crystal  space group  case  theory  remark  result
Cs5Ta2As3O10F10  P4/nmm  -  ML-r²SCAN  without LO-TO splitting  ω_max(Γ) 985 cm⁻¹
amorphous Sb16Ge5Se79  -  -  ML-r2SCAN+D3  a learned potential made the glass  energy of formation per atom -0.04 eV atom⁻¹
HfNi2Si2 on SiGe(110)  -  -  ML-r2SCAN with HSE06 band edges  this method failed a lab check  n-type barrier height 0.69 eV
ScV7ZnO17  P63mc  -  ML-r2SCAN+U  without LO-TO splitting  ω_max(Γ) 919 cm⁻¹
Rb2MgZn2S4  C2/m  (001)-oriented surface  ML-r²SCAN  -  ionisation energy 2.39 eV
VTiSbS6  P21/c  (10-3)-oriented surface  ML-r2SCAN+U  -  ionisation energy 5.95 eV
single-layer PtTe2 supported on As(01-12)  -  -  ML-r2SCAN+rVV10  -  unrelaxed W_sep 0.38 J/m²
TaSi on amorphous Al2O3 with 2 O/nm² between them  -  -  ML-r²SCAN  a learned potential made the glass  rigid work of separation 2.14 J/m²
Hf14Zn9Ga9  Pm-3m  -  ML-r²SCAN  without LO-TO splitting  ω_max(Γ) 230 cm⁻¹
rhombohedral MgPdF6(01-12)/wurtz-stannite Cu2CdSiS4(110) interface, lattice match 2  -  -  ML-r2SCAN+rVV10  this method failed a lab check  separation work 0.58 J/m²
ZnBe13S15  P3m1  (10-10)-oriented surface, from the bulk band edges  ML-r2SCAN+rVV10  -  ionisation energy 5.89 eV
Y3RhIn2Al3  P-62m  -  ML-r²SCAN  -  bulk elastic modulus 85 GPa